We used a machine-learned model to estimate what the named method would give for every value below; these are not calculations or measurements. Some random noise has been added.

The ML-HSE06 complex binding energy (neutral defects, positive if bound) for Mn on Si's site next to interstitial N in zinc-blende SiGe (F-43m, an ordered alloy) is 1.79 eV.
For a film of niobium(110) on TiO2-terminated barium titanate (001) with Cr at a dose of 1.3e15 cm^-2 at the interface (remark: not checked against measurements), the relaxed separation work (lower of the values for leaving the impurity on the film or on the substrate) expected from ML-r2SCAN is 2.7 J m⁻².
Estimated work of separation for nickel(111) on tungsten trioxide (010) with Mg at 1/4 monolayer coverage where the two meet (remark: this method failed a lab check: a work of adhesion's change between two substrates) (ML-r²SCAN+rVV10): 1.6 J m⁻².
Based on ML-HSE06, the association energy (energy released on pairing, with all species neutral) for the W adatom directly beside an extra Cr atom on the monolayer in ML molybdenum ditelluride is estimated at about 1.35 eV.
The ML-r²SCAN+rVV10 number for the relaxed interfacial work of separation of an interface holding B at an areal density of 4.6 nm^-2 between lead(111) and ruthenium diboride (110) (remark: this method has passed no lab check, and failed one on pairs that react) is 1.40 J m⁻².
We report the ML-r2SCAN segregation energy (energy change on moving the dopant from inside the semiconductor to its most stable interface site) for the Se-on-Ge substitution where erbium monosilicide meets germanium(110) (remark: an idealized interface) as -3.29 eV.
If ML-r²SCAN+rVV10 is used for tantalum disilicide (11-21) covered first with B at a coverage of 0.19 ML and then with gold(111) (remark: this method has passed no lab check, and failed one on pairs that react), the resulting relaxed film-substrate work of separation is 2.5 J m⁻².
Going by ML-HSE06, the pairing energy (neutral defects, positive if bound) for In_Ga-Al_i in cubic gallium arsenide should be about 0.23 eV.
For the binding energy (positive if they attract) (between neutral defects) of Al on Ga's site next to interstitial Sc in InGaZnO4 (P2/m, an ordered alloy), ML-HSE06 yields 1.03 eV.
Result for a vacancy with one B on neighbouring lattice sites in diamond-cubic Ge (Fd-3m) after capturing interstitial Ag, ML-HSE06 level, interstitial trapping energy (energy before capture minus energy after, neutral charge states throughout): 3.9 eV.
We consider substitutional As on the Si site placed at the platinum (fcc)-on-silicon(110) interface (remark: an idealized interface), for which the ML-r2SCAN best-site segregation energy is -1.0 eV.
Note that the ML-r2SCAN interfacial segregation energy (energy at the preferred interface site, taking the semiconductor interior as zero) for In occupying one Ge site at the plane of contact between titanium disilicide (C54) and germanium(111) (remark: an idealized interface) is -0.81 eV.
Result for a dopant-vacancy complex of composition N2SeV in Si-I, ML-HSE06 level, full dissociation energy (cost of separating the cluster into a vacancy and individual dopants, all neutral): 7.7 eV.
